Surrogate-model predictions

Compound  System  Functional  Result
α-quartz SiO2  Ag at a site normally held by Si as a nearest neighbour of the K interstitial  ML-estimated HSE06  complex binding energy with E_F at mid-gap 2.94 eV
4H-SiC  N in place of one Si atom paired with a Cl interstitial  surrogate HSE06  binding energy of the complex formed via N_Si(0) + Cl_i(+1) → N_Si–Cl_i(+1) 1.89 eV